formula	symmetry	system	theory	remark	result
Cs4U3Se3O20	P21/c	-	ML-r²SCAN shifted to the HSE06 gap+SOC	-	long-wavelength refractive index 1.77
Nb₃O₇F	No. 65	-	ML-r²SCAN+SOC	-	bandgap (r2SCAN, SOC included) 2.04 eV
GaCu₂GdCa₂O₇(310) surface	No. 46	from the bulk band edges	ML-HSE06	-	conduction band minimum below the vacuum level 3.25 eV
As₂Se₅	No. 43	-	ML-r2SCAN	-	r2SCAN band gap without spin-orbit coupling 1.78 eV
ordered Sn₀.₈Ge₀.₂Se	No. 62	-	ML-r²SCAN+rVV10	-	bulk-to-shear modulus ratio 1.54
RuPtSrO₆	No. 42	-	ML-r2SCAN	-	position of the reflectivity dip 495 nm
Be₆N	No. 166	-	ML-r2SCAN	-	density 2.10 g/cm3
V₁₀CaO₁₅	No. 147	-	ML-r²SCAN+U shifted to the HSE06 gap	-	ideal solar cell efficiency for a 0.5 μm thick absorber with direct absorption only 29.2 %
RbCeS2	R-3m	-	ML-r²SCAN+rVV10 and HSE06	-	highest infrared intensity among the vibrational modes 1123 km/mol
Au₈NiSn₂	No. 71	-	ML-r2SCAN	-	absorptive part of the interband relative permittivity at 1.25 eV 37.7
Ag₃Gd₅K₂O₁₀	No. 9	-	ML-r2SCAN	-	vibrational contribution to the free energy at 100 K 41.8 meV per atom
IrSc₂O₅	No. 15	Sc antisite on the O site (ScO), defect formation energy minimized over growth conditions	ML-r²SCAN with HSE06 band edges	further charges may be stable	energy of formation for net charge +2 with the electron chemical potential at the VBM 3.80 eV